Estimated by a model fitted to DFT

m-HfO2, potassium-indium pair (K_{i}–In_{Hf})
functional: surrogate DFT-HSE06
binding energy E_b (positive means attraction) for In_{Hf}^{-1} + K_{i}^{-1} → (In_{Hf}–K_{i})^{-2}: 0.5 eV

zinc blende ZnS (F-43m), titanium-silver pair (Ti_{Zn}–Ag_{Zn})
functional: ML-predicted DFT-HSE06
binding energy E_b (positive means attraction) for E_F at the VBM: 0.28 eV

hexagonal GaN, vanadium in an interstitial position adjacent to cadmium replacing gallium
functional: estimated DFT-HSE06
binding energy E_b (positive means attraction) for Cd_{Ga}^{-1} + vanadium_{i}^{+1} → (Cd_{Ga}–vanadium_{i})^{0}: 0.95 eV

wurtzite AlN (P63mc), Ga on Al's site next to interstitial Li
functional: surrogate DFT-HSE06
binding energy E_b (positive means attraction) for E_F at the VBM: 0.08 eV